| compound | symmetry | system | theory | remark | result |
|---|---|---|---|---|---|
| Ag₂Ga₂O₃S | #5 | at 300 K | ML-r2SCAN+rVV10 | - | κ_L 0.93 W/m·K |
| Re2NiB6 | Pmmn | - | ML-r2SCAN | - | V/N 8.52 Å³/atom |
| CaVTeO₆ | #163 | - | ML-r2SCAN | - | vibrational contribution to the free energy at 50 K 71.4 meV per atom |
| Tb₂Zn₇H₃ | #191 | - | ML-r2SCAN | - | ρλ product along the least favorable axis 21.2 ×10⁻¹⁶ Ω m² |
| Ca₄Cu₂WSO₁₂ | #83 | at 300 K | ML-r2SCAN | - | median free path ℓ of the phonons that carry heat 8.6 nm |
| La₃Ga₄CuNi₃ | #71 | - | ML-r2SCAN | - | volume-normalised absorption cross-section of a small spherical particle in water over 400–700 nm 18.2 μm²/μm³ |
| K2Mn3Te4 | Ibam | - | ML-r2SCAN+rVV10 | - | energy distance to the next-lowest conduction band with the same spin orientation 0.00 eV |
| amorphous Ge16Te74S10 | - | - | ML-r2SCAN+rVV10 | a learned potential made the glass | mean coordination number 2.4 |